Estimates, from a fitted model

For each compound: ML-estimated highest Γ-point phonon frequency [THz]; ML-estimated volume per atom [Å³]; ML-estimated coefficient of thermal conductivity [W/(m K)]
NaSnN2 | 19.8, 12.28, 12.9
Ba9ZnCo2Ir6O25 | 20.9, 13.97, 1.64
GdSnO3 | 19.3, 14.75, 2.86
ordered K0.5Li0.5C | 61.7, 19.49, 3.53
CsRbPdC2 | 54.4, 28.1, 1.99
Y3CrO6 | 20.1, 12.92, 4.15
monoclinic NaTaWO6 [P2_1/c, monoclinic] | 30.1, 12.55, 2.55
LiCl4Br | 13.4, 25.6, 0.98
La4Ti3O4 | 13.0, 18.21, 6.8
monoclinic Mn3AsO5F [P2_1/c, monoclinic] | 24.8, 12.46, 2.69
Si0.54Ge0.46 | 13.8, 21.1, 87
GdBiO3 | 18.1, 15.58, 1.47
ReC12 | 45.0, 9.10, 61
Sr3B18H8C14 | 69.5, 9.45, 12.0
Cs7Ni4Te8 | 7.77, 39.6, 0.66
Na2ReBr6 | 7.57, 29.8, 0.73